Estimates for ideal, clean interfaces

{"formula": "tetragonal BaNb₇O₉(001)/tetragonal AlGaAs₂(100) [zincblende (110)] junction", "xc": "ML-predicted r²SCAN+rVV10", "remark": "this method failed a lab check: work of separation", "work of separation [J/m²]": 0.71}
{"formula": "Ir(001) on B-ended NbB2(0001) (aluminium diboride structure)", "xc": "ML-predicted r²SCAN+rVV10", "remark": "this method has passed no lab check, and failed one on pairs that react", "work of separation [J/m²]": 5.16}
{"formula": "Pnma HfSi(001) on Cmmm BiTi8O7(010)", "xc": "ML-predicted r²SCAN+rVV10", "work of separation [J/m²]": 1.94}
{"formula": "hexagonal CdBr₂(0001) [4H polytype]/cubic ZnSe(110) junction", "xc": "ML-predicted r²SCAN+rVV10", "work of separation [J/m²]": 0.18}
{"formula": "cubic YPt₃(100)/tetragonal In(110) junction", "xc": "ML-predicted r²SCAN+rVV10", "work of separation [J/m²]": 3.41}
{"formula": "orthorhombic FeAl₃Si₂(001)/tetragonal Cu₂HgSiTe₄(001) junction", "xc": "ML-predicted r²SCAN+rVV10", "remark": "this method failed a lab check: work of separation", "work of separation [J/m²]": 1.54}
{"formula": "cubic CuS₂(110)/cubic ThNiSn(110) junction", "xc": "ML-predicted r²SCAN+rVV10", "remark": "this method failed a lab check: work of separation", "work of separation [J/m²]": 2.92}
{"formula": "tetragonal TiAl(110)/cubic Nb₃Al₂C(110) junction", "xc": "ML-predicted r²SCAN+rVV10", "work of separation [J/m²]": 3.46}
{"formula": "R-3m Ti5Al2C3(0001) on R-3m MoB2(10-14)", "xc": "ML-predicted r²SCAN+rVV10", "work of separation [J/m²]": 4.78}
{"formula": "rhombohedral Ni₃S₂(21-31)/tetragonal PbTiO₃(210) junction", "xc": "ML-predicted r²SCAN+rVV10", "remark": "this method failed a lab check: work of separation", "work of separation [J/m²]": 0.88}
{"formula": "Fm-3m Co2FeSi(110) on Pm-3m CoGa(110)", "xc": "ML-predicted r²SCAN+rVV10", "work of separation [J/m²]": 4.17}
{"formula": "Mg(0001) on SiC(10−10) (4H structure)", "xc": "ML-predicted r²SCAN+rVV10", "remark": "this method failed its lab check", "work of separation [J/m²]": 2.4}
{"formula": "film of Al(111) on Zr-terminated CaZrO₃(010) (orthorhombic perovskite type)", "xc": "ML-predicted r²SCAN+rVV10", "remark": "this method failed a lab check: a work of adhesion's change between two substrates", "work of separation [J/m²]": 1.3}
{"formula": "rhombohedral Sb₂Te₃(0001)/monoclinic HfS₃(001) junction", "xc": "ML-predicted r²SCAN+rVV10", "work of separation [J/m²]": 0.3}
{"formula": "orthorhombic Pt₃Ge₂(100)/rhombohedral RbNdSe₂(10-14) junction", "xc": "ML-predicted r²SCAN+rVV10", "remark": "this method failed a lab check: work of separation", "work of separation [J/m²]": 1.1}
{"formula": "Pm-3n V3Sn(100) on P63/m Nb3S4(11-20)", "xc": "ML-predicted r²SCAN+rVV10", "work of separation [J/m²]": 2.14}